Output of a DFT surrogate for real and hypothetical materials:

Sc2Mg2Si2Te(0001) surface [P6_3/mmc] by ML-r2SCAN+rVV10 => specific surface energy 0.82 J/m²
YSc(BO3)2 [P2_1] by ML-DFT (r2SCAN) => static k value 12.2
NaLuSe2 [R-3m] by ML-r2SCAN and r2SCAN+rVV10 => static k value 12.4
Er3SiS2 [Pmma] by ML-DFT (r2SCAN) => shear modulus of elasticity 61 GPa
Sn9W4Te23 [P3] by ML-HSE06+D3 => estimated VBM–CBM gap 0.40 eV
ZnSiO3 [R-3], (2-1-13) surface, from the bulk band edges by ML-DFT (r2SCAN) => ionisation energy 7.71 eV
interface between crystalline Pt3Ni and amorphous ZrO2 by ML-DFT (r2SCAN) (remark: a learned potential made the glass; this method failed a lab check) => EWF 5.10 eV
Al0.5Ga0.5As/InAs0.5P0.5 on InP(001) by ML-HSE06 with spin–orbit coupling (remark: this method failed a lab check) => E_v(Al0.5Ga0.5As) - E_v(InAs0.5P0.5) 0.03 eV
Cs3Sb2Cl9 (cesium antimony chloride) [P-3m1] by ML-r2SCAN+rVV10 (remark: without LO-TO splitting) => highest optical phonon frequency at Γ 295 cm⁻¹
ML GaTe on a TiTe2 electrode by ML-r2SCAN+rVV10 with HSE06 band edges (remark: this method failed a lab check) => electron injection barrier 1.33 eV
Cu2CaGd3Mo2O12 [P1] by ML-DFT (r2SCAN) => bulk modulus B_0 147 GPa
W [Pm-3n], dilute Cu solute by ML-DFT (r2SCAN) => enthalpy of solution from the pure element 1.23 eV
La3Sb3Te5RhS6 [P4], one antimony and one tellurium atom with their lattice sites swapped, charge: 0 by ML-r2SCAN+rVV10 => formation energy of a close antisite pair 0.52 eV
orthorhombic RbO(011)/olivine-type Ca2GeO4(010) by ML-r2SCAN+rVV10 with HSE06 band edges => E_v(RbO) - E_v(Ca2GeO4) 2.90 eV
Na3Sc2IrO6 [C2/m] by ML-DFT (r2SCAN) => hole effective mass m_p* 4.7 m0
Cs3LaF6 [C2/m] by ML-DFT (r2SCAN) => hole effective mass m_p* 6.2 m0